Every entry in this file is a machine-learned estimate of what the listed functional would return, not a calculated or measured result. Some random noise has been added.

For the binding energy (positive if they attract) (between neutral defects) of the Ru_{i}–Nb_{i} complex in fluorite calcium difluoride, ML-HSE06 yields 1.2 eV.
We report the ML-HSE06 binding energy (positive if they attract) (between neutral defects) for the Mo interstitial next to the Li interstitial (Mo_i–Li_i) in diamond cubic Si as 1.0 eV.
Method: ML-r²SCAN; property: relaxed separation work (lower of the values for leaving the impurity on the film or on the substrate); structure: an interface holding Cl at 7.8 atoms per nm² between Pd(111) and TiN(001) (remark: not checked against measurements); value: 0.43 J/m².
The Eb (energy released on pairing) for neutral pair from neutral constituents obtained with ML-HSE06 for a V_{O}-Ni_{Cu} pair in copper(I) oxide (Cu2O) (Pn-3m) is 0.6 eV.
